Estimated by a model fitted to DFT

With estimated r2SCAN+rVV10, we obtain for Bi(0001) on N-ended Ti3AlN(111) (antiperovskite structure) (remark: this method has passed no lab check, and failed one on pairs that react) a work of separation of 0.7 J/m².
With estimated r2SCAN+rVV10, we obtain for RbGeI3(100) [Pm-3m] grown on CdS(100) [F-43m] a work of separation of 0.38 J/m².
With estimated r2SCAN+rVV10, we obtain for Ta2GaC(0001) [P6_3/mmc] grown on YbPd(111) [Pm-3m] a work of separation of 3.78 J/m².
With estimated r2SCAN+rVV10, we obtain for Pm-3m TaIr3(111) on P3221 SiO2(10-10) (remark: this method failed a lab check: work of separation) a work of separation of 3.06 J/m².
With estimated r2SCAN+rVV10, we obtain for P63/mmc Ru(10-10) on Pm-3m SmRh(110) a work of separation of 3.78 J/m².
Calculations on TaSi2(0001) [P6_422] grown on Cs2TeCl6(111) [Fm-3m] with estimated r2SCAN+rVV10 (remark: this method failed a lab check: work of separation) yield a work of separation of 0.69 J/m².
With estimated r2SCAN+rVV10, we obtain for Im-3m Li(111) on I41md NbAs(001) a work of separation of 2.43 J/m².
Calculations on LaS(100) [Fm-3m] grown on ZrN(100) [Fm-3m] with estimated r2SCAN+rVV10 yield a work of separation of 1.04 J/m².
With estimated r2SCAN+rVV10, we obtain for YbIn(100) [Pm-3m] grown on Nb2C(011) [Pnma] a work of separation of 2.37 J/m².
Calculations on Mg2Sn(110) [Fm-3m] grown on CaWO4(101) [I4_1/a] with estimated r2SCAN+rVV10 yield a work of separation of 0.78 J/m².
Calculations on NbN(10-10) [P-6m2] grown on NdSF(001) [P4/nmm] with estimated r2SCAN+rVV10 (remark: this method failed a lab check: work of separation) yield a work of separation of 0.56 J/m².
With estimated r2SCAN+rVV10, we obtain for Pnma NiGe(101) on P41212 TeO2(110) (remark: this method failed a lab check: work of separation) a work of separation of 0.83 J/m².